Estimated by a model fitted to DFT

ML-estimated r2SCAN+rVV10 run on HfW2 (111) [Fd-3m]/Fe4N (100) [Pm-3m] finished: work per unit area to separate the interface into two free surfaces = 5.4 J/m2
ML-estimated r2SCAN+rVV10 run on YAlO3 (010)/Sr (001) interface (remark: this method failed a lab check: a work of adhesion's change between two substrates) finished: reversible work per unit area to separate the interface into two free surfaces = 2.4 J/m2
ML-estimated r2SCAN+rVV10 run on InTe (110) [Fm-3m]/AcH2 (110) [Fm-3m] finished: work per unit area to separate the interface into two free surfaces = 1.7 J/m2
ML-estimated r2SCAN+rVV10 run on FeAl6 (001) [Cmcm]/Ta5B6 (010) [Cmmm] finished: work per unit area to separate the interface into two free surfaces = 4 J/m2
ML-estimated r2SCAN+rVV10 run on Mg (10-11) [P6_3/mmc]/TaN (10-10) [P-6m2] finished: work per unit area to separate the interface into two free surfaces = 1.8 J/m2
ML-estimated r2SCAN+rVV10 run on VB (010) [Cmcm]/ZnSnAs2 (100) [I-42d] (remark: this method failed a lab check: work of separation) finished: work per unit area to separate the interface into two free surfaces = 3.2 J/m2
ML-estimated r2SCAN+rVV10 run on IrO2 (110) [P4_2/mnm]/Cs (110) [Im-3m] finished: work per unit area to separate the interface into two free surfaces = 1.6 J/m2
ML-estimated r2SCAN+rVV10 run on TiO2 (100) [P4_2/mnm]/SrCuAs (10-10) [P6_3/mmc] finished: work per unit area to separate the interface into two free surfaces = 0.6 J/m2
ML-estimated r2SCAN+rVV10 run on Nb3Ge (111) [Pm-3n]/BaMg2P2 (0001) [P-3m1] (remark: this method failed a lab check: work of separation) finished: work per unit area to separate the interface into two free surfaces = 2.4 J/m2
ML-estimated r2SCAN+rVV10 run on Zr3Al3C5 (0001) [P6_3/mmc]/Rb2PtCl6 (111) [Fm-3m] (remark: this method failed a lab check: work of separation) finished: work per unit area to separate the interface into two free surfaces = 1.6 J/m2
ML-estimated r2SCAN+rVV10 run on ScN (100) [Fm-3m]/OsAl2 (001) [I4/mmm] finished: work per unit area to separate the interface into two free surfaces = 3.7 J/m2
ML-estimated r2SCAN+rVV10 run on HoTl (111) [Pm-3m]/InGaSb2 (100) [P-4m2] [zincblende (110)] (remark: this method failed a lab check: work of separation) finished: work per unit area to separate the interface into two free surfaces = 1.7 J/m2
ML-estimated r2SCAN+rVV10 run on I41md NbP(001) on Fm-3m ZrB12(100) finished: work per unit area to separate the interface into two free surfaces = 4.1 J/m2
ML-estimated r2SCAN+rVV10 run on RuO2 (101) [P4_2/mnm]/ThIr5 (0001) [P6/mmm] finished: work per unit area to separate the interface into two free surfaces = 3.5 J/m2
ML-estimated r2SCAN+rVV10 run on ZrIr3 (111) [Pm-3m]/HoRh (111) [Pm-3m] finished: work per unit area to separate the interface into two free surfaces = 3.8 J/m2
ML-estimated r2SCAN+rVV10 run on Fm-3m Al(100) on Pnma PdSi(101) finished: work per unit area to separate the interface into two free surfaces = 2.3 J/m2
ML-estimated r2SCAN+rVV10 run on Fm-3m TaN(100) on P6/mmm LaZn5(11-21) finished: work per unit area to separate the interface into two free surfaces = 1.8 J/m2
ML-estimated r2SCAN+rVV10 run on RuS2 (100) [Pa-3]/BaO (100) [Fm-3m] finished: work per unit area to separate the interface into two free surfaces = 0.7 J/m2
ML-estimated r2SCAN+rVV10 run on Mo (110) [Im-3m]/RuTe2 (110) [Pa-3] (remark: this method failed a lab check: work of separation) finished: work per unit area to separate the interface into two free surfaces = 3.1 J/m2
ML-estimated r2SCAN+rVV10 run on Cmcm TaB(001) on R-3m YOF(0001) (remark: this method failed a lab check: work of separation) finished: work per unit area to separate the interface into two free surfaces = 0.9 J/m2
ML-estimated r2SCAN+rVV10 run on Sn (110) [I4_1/amd]/Rb2PtS2 (001) [Immm] (remark: this method failed a lab check: work of separation) finished: work per unit area to separate the interface into two free surfaces = 0.4 J/m2
ML-estimated r2SCAN+rVV10 run on GeO2 (100) [P4_2/mnm]/PtF4 (010) [Fdd2] finished: work per unit area to separate the interface into two free surfaces = 0.5 J/m2
ML-estimated r2SCAN+rVV10 run on Sr3Sn2O7 (100) [Cmcm]/Sr2Ta2O7 (010) [Cmcm] finished: work per unit area to separate the interface into two free surfaces = 0.8 J/m2
ML-estimated r2SCAN+rVV10 run on Al (110) [Fm-3m]/W (111) [Im-3m] finished: work per unit area to separate the interface into two free surfaces = 4.8 J/m2
ML-estimated r2SCAN+rVV10 run on CuRhO2 (10-14) [R-3m]/KBr (110) [Fm-3m] finished: work per unit area to separate the interface into two free surfaces = 0.5 J/m2
ML-estimated r2SCAN+rVV10 run on F-43m GaSb(110) on I-42d ZnGeP2(110) finished: work per unit area to separate the interface into two free surfaces = 0.9 J/m2
ML-estimated r2SCAN+rVV10 run on CuS (0001) [P6_3/mmc]/NbGe2 (10-10) [P6_222] finished: work per unit area to separate the interface into two free surfaces = 2.1 J/m2
ML-estimated r2SCAN+rVV10 run on SrS (100) [Fm-3m]/CuInTe2 (110) [I-42d] finished: work per unit area to separate the interface into two free surfaces = 0.4 J/m2
ML-estimated r2SCAN+rVV10 run on V-terminated SrVO3 (001)/Al3Sc (111) interface (remark: this method has passed no lab check, and failed one on pairs that react) finished: reversible work per unit area to separate the interface into two free surfaces = 1.9 J/m2
ML-estimated r2SCAN+rVV10 run on HoTl (100) [Pm-3m]/BaSe (100) [Fm-3m] (remark: this method failed a lab check: work of separation) finished: work per unit area to separate the interface into two free surfaces = 0.9 J/m2
ML-estimated r2SCAN+rVV10 run on Nb5N6 (0001) [P6_3/mcm]/TiGe2 (010) [Fddd] finished: work per unit area to separate the interface into two free surfaces = 2.4 J/m2
ML-estimated r2SCAN+rVV10 run on Pm-3m Pd3Sn(100) on C2/c ZrMo2O8(001) (remark: this method failed a lab check: work of separation) finished: work per unit area to separate the interface into two free surfaces = 0.9 J/m2